Rough figures, taken from calculations and perturbed at random.

Density functional theory with approximate r²SCAN+rVV10 puts the work of separation (WoS) for Cmcm HfGe2(010)/Fm-3m ZrO2(110) (remark: this method failed a lab check: work of separation) at about 1.15 J/m^2.
Within approximate r²SCAN+rVV10, the work of separation (WoS) for P4/mbm Hf3Ge2(100)/R-3m PtCoO2(0001) comes to about 6.46 J/m^2.
We report the approximate r²SCAN+rVV10 work of separation (WoS) for F-43m AlSb(110)/I-42d ZnGeP2(110) as about 1.58 J/m^2.
The entry for Fm-3m Al(100)/C222_1 BaNb2O6(021) (remark: this method failed a lab check: work of separation) records the approximate r²SCAN+rVV10 work of separation (WoS) as about 0.6 J/m^2.
When P-4m2 HgCdTe2(100) [zincblende (110)]/Pm-3m SrTiO3(110) is treated with approximate r²SCAN+rVV10, the work of separation (WoS) is about 0.04 J/m^2.
The approximate r²SCAN+rVV10 data give the work of separation (WoS) for Fd-3m YRh2(100) on Immm LiC(011) (remark: this method failed a lab check: work of separation) as 2.6 J/m^2.
